compound & theory & free energy of segregation to grain boundaries [eV] \\
\hline
fluorine in nickel at 850 K & ML-DFT-r2SCAN & -1.41 \\